AlSiZr4 in Cmcm by ML-r²SCAN → plasma energy ħω_p 2.97 eV
CaGaSc6 in Amm2 by ML-r²SCAN → plasma energy ħω_p 1.45 eV
BaLa2Zn in P4/mmm by ML-r²SCAN → plasma energy ħω_p 2.86 eV
Ti3SnAs in Cmcm by ML-r²SCAN → plasma energy ħω_p 2.60 eV
CuNi9Ta2 in P4/mmm by ML-r²SCAN → plasma energy ħω_p 2.46 eV
SnZn3 in Fmmm by ML-r²SCAN → plasma energy ħω_p 9.09 eV
Ba3Co4Cr5Si8 in Cmcm by ML-r²SCAN → plasma energy ħω_p 1.45 eV
CsNbTe3 in P63mc by ML-r2SCAN+rVV10 → plasma energy ħω_p 1.07 eV
Mo6Se8Ti in P-1 by ML-r2SCAN+rVV10 → plasma energy ħω_p 0.78 eV
Co2Ga5Zn in P42/m by ML-r²SCAN → plasma energy ħω_p 2.16 eV
NbNi2Zn in P4/mmm by ML-r2SCAN, from the Fermi surface → average plasma frequency ω_p 5.59 eV
CsPd4Te12 in Im-3 by ML-r2SCAN, from the Fermi surface → average plasma frequency ω_p 3.24 eV
NiSi3Y2 in Fmmm by ML-r²SCAN → plasma energy ħω_p 3.41 eV
Ag3Au2Sb2 in C2/m by ML-r²SCAN → plasma energy ħω_p 5.12 eV
Ag2AlCuO5 in Ima2 by ML-r²SCAN → plasma energy ħω_p 1.10 eV
BGe2MgPd in I-4m2 by ML-r²SCAN → plasma energy ħω_p 4.59 eV
In13La2Sm2Zn3 in C2/m by ML-r²SCAN → plasma energy ħω_p 3.80 eV
GaPd2Zr in Amm2 by ML-r2SCAN, from the Fermi surface → average plasma frequency ω_p 3.88 eV
Mg2PtSi2 in P4/mbm by ML-r²SCAN → plasma energy ħω_p 4.14 eV
AlBa2Ni6P in R-3m by ML-r²SCAN → plasma energy ħω_p 1.86 eV
Ag3InS10Y18 in Cmcm by ML-r²SCAN → plasma energy ħω_p 2.06 eV
Al2Fe7 in P-1 by ML-r²SCAN → plasma energy ħω_p 4.68 eV
IrMnMoPt in F-43m by ML-r²SCAN → plasma energy ħω_p 4.30 eV
Ga5TeY in P4/mmm by ML-r²SCAN → r2SCAN plasma frequency 6.41 eV